Compound & Symmetry & Functional & Bandgap calculated with spin–orbit coupling (SOC) [eV] \\
\hline
GaPt$_{2}$ & C2/m & ML-DFT-r2SCAN & 0.00 \\
Ag14Ca2O9 & P-3 & ML-DFT-HSE06 & 1.51 \\
Ba4TiAs4 & P42/nmc & ML-DFT-HSE06 & 1.18 \\
Ga$_{2}$Au$_{2}$HfBa & P$\bar{6}$m2 & ML-DFT-r2SCAN & 0.00 \\
SnCaTe$_{2}$ & P3m1 & ML-r2SCAN+rVV10 & 0.88 \\
FeSrBaSbO$_{6}$ & F$\bar{4}$3m & ML-DFT-HSE06 & 3.37 \\
VTeSe & P4/nmm & ML-DFT-r2SCAN & 0.00 \\
LiNi$_{4}$Ru$_{5}$ & P6$_{3}$ & ML-DFT-r2SCAN & 0.00 \\